hexagonal Co(0001) with a CaO2H2(0001) overlayer, fit 3 | ML-r2SCAN+rVV10 (remark: this method failed a lab check) | interface separation energy 0.49 J/m²
Dy3Sc3Zn2Ge5As3 [P4/nmm], (001) surface | ML-r2SCAN | surface energy γ 0.74 J/m²
Pd3Ag17CsSe17 [No. 6] | ML-r2SCAN | formation energy from the elements -0.20 eV atom⁻¹
potassium nitrate [No. 86] | ML-r2SCAN | electron effective mass 4.2 m_0
In0.3125Al0.6875As0.3125P0.6875/AlAs, coherently strained to (001)-oriented GaAs | ML-HSE06+SOC (remark: this method failed a lab check) | CBO (AlAs relative to In0.3125Al0.6875As0.3125P0.6875) 0.03 eV
Zn4Na10O9 [No. 137] | ML-HSE06 | predicted band-gap energy 2.92 eV
amorphous Si78B13Hf9 oxide | ML-r2SCAN+rVV10 (remark: a learned potential made the glass) | gravimetric density 2.68 g/cm3
Si0.5Ge0.5/Si0.6875Ge0.28125Sn0.03125 on Ge(001) | ML-HSE06+SOC (remark: this method failed a lab check) | VBO (Si0.5Ge0.5 relative to Si0.6875Ge0.28125Sn0.03125) 0.08 eV
AlN3 [No. 194] | ML-r2SCAN, quasi-harmonic to first order | mean linear thermal expansion coefficient at 300 K from r2SCAN 12.9 10⁻⁶/K
Y2Au on ZnO(000-1) | ML-r2SCAN | interfacial energy -5.96 J/m²
(10-11)-oriented Sn14Zn5Ta21Ca surface [No. 166] | ML-r2SCAN | surface energy γ 1.53 J/m²
Sc2Ti6ZnNi40P13 [Pmc21] | ML-r2SCAN | predicted band-gap energy 0.00 eV
a-Te-Ge-Se (31 at.% Ge and 11 at.% Se, balance Te) | ML-r2SCAN+rVV10 (remark: a learned potential made the glass) | modulus of elasticity in tension 20.7 GPa
BaMo2O4(AsO4)2 [P21/c] | ML-r2SCAN | ε_∞ 3.59
Ac6SiO11 [Pm] | ML-HSE06 | predicted band-gap energy 4.72 eV
Pd(001)/TaN-terminated Ta2N(10−11) | ML-r2SCAN+rVV10 (remark: this method failed a lab check) | work of interfacial separation per unit area 3.69 J/m²